{"formula": "lanthanum titanium nitride LaTi7N8", "sg": "Fm-3m", "case": "neutral Ti vacancy (VTi), Ti-rich growth conditions", "xc": "ML-r2SCAN meta-GGA", "ΔEf [eV]": 2.19}
{"formula": "bismuth nickel telluride BiNi2Te2", "sg": "P63/mmc", "xc": "ML-r²SCAN+rVV10", "bulk modulus B [GPa]": 53}
{"formula": "CsCuCrF6", "sg": "Pna21", "xc": "ML-r²SCAN+U", "CBM effective mass [mₑ]": 9.7}
{"formula": "In0.875Ga0.125As/InAs0.25P0.75 interface, coherently strained to (001)-oriented InP", "xc": "ML-HSE06 + SOC", "remark": "this method failed a lab check", "conduction band discontinuity ΔEc (positive if higher in InAs0.25P0.75) [eV]": 0.34}
{"formula": "Zn0.625Mg0.375S0.375Se0.625/Ge0.96875Sn0.03125 interface, coherently strained to (001)-oriented Si", "xc": "ML-HSE06 + SOC", "remark": "this method failed a lab check", "conduction band discontinuity ΔEc (positive if higher in Ge0.96875Sn0.03125) [eV]": -0.09}
{"formula": "BaZrCu2As2", "sg": "P-3m1", "case": "(11-24) surface", "xc": "ML-r2SCAN meta-GGA", "specific surface energy [J m⁻²]": 0.77}
{"formula": "RuTe2Al", "sg": "Cmcm", "case": "(001) surface", "xc": "ML-r2SCAN meta-GGA", "work function [eV]": 4.65}
{"formula": "monolayer SnSe on TaC(100)", "xc": "ML-r²SCAN+rVV10 with HSE06 band edges", "remark": "this method failed a lab check", "Schottky barrier height for electrons [eV]": 0.36}